formula	symmetry	method	mean acoustic wave velocity [km s⁻¹]
intermetallic NbRu$_{5}$Mg$_{4}$	P4/mmm	ML-r²SCAN	3.44